PtTi2O6 (space group C2/c) by ML-r2SCAN => modulus of rigidity (G) 73 GPa
LiCl(100)/SnSe2(0001) interface by ML-r2SCAN+rVV10 with HSE06 band edges => VBM of the film relative to the substrate -1.49 eV
amorphous Si27.7Sc10.8O41.9N19.7 by ML-r2SCAN with HSE06's shift (remark: a learned potential made the glass; this method failed a lab check) => predicted optical band gap E_g from the Tauc plot 4.73 eV
TiBi3(PtO4)6 (space group R3) by ML-HSE06 => predicted VBM–CBM gap 0.00 eV
Fe8Sb2O15 (space group R32) by ML-r2SCAN => electron effective mass 11.1 m_e
Si(TeO3)2 (space group P21/c), H_i defect by ML-DD-RSH-CAM (remark: further charges may be stable) => transition level ε(+/0) measured from the VBM 4.65 eV
Cs2SnIBr3 (space group I4mm) by ML-r2SCAN+rVV10 => electron effective mass 0.269 m_e
InxAl1−xAs (x = 0.125)/AlP heterojunction (substrate: Zn0.375Mg0.625S(001)) by ML-HSE06 + SOC (remark: this method failed a lab check) => CBM of the second layer relative to the first layer -0.29 eV
Zn2InVO6 (space group C2/c) by ML-r2SCAN (remark: without LO-TO splitting) => maximum zone-center phonon frequency (no LO-TO splitting) 844 cm^-1
Al8VCo7 (space group Pm) by ML-r2SCAN+rVV10 => ΔH_f -0.36 eV atom⁻¹
amorphous Co44Fe38B11Al7 by ML-r2SCAN (remark: a learned potential made the glass; the modulus is about 15% above a fully relaxed glass's) => modulus of elasticity in tension 160 GPa
amorphous silicon-selenium-sulfur (11 at.% Si, 71 at.% Se and 18 at.% S) by ML-r2SCAN+D3 (remark: a learned potential made the glass) => formation energy E_f -0.08 eV atom⁻¹